Output of a DFT surrogate for possibly hypothetical materials:

Task: estimate the ML-r2SCAN+rVV10 result for PtNi₃S₂ (I4/mmm).
Answer: colour CIELAB (L*) 81

Task: estimate the ML-r2SCAN+rVV10 and r2SCAN result for HgRbCl₃ (Pnma).
Answer: mean longitudinal polar phonon 18 meV